CdY2Se4 in Fd-3m, no. 227, (110) facet, from the bulk band edges
functional: ML-r2SCAN+rVV10
VBM depth below vacuum: 5.86 eV

BaMgF4 in Cmc21, (110) surface, from the bulk band edges
functional: ML-DFT-HSE06
VBM depth below vacuum: 8.95 eV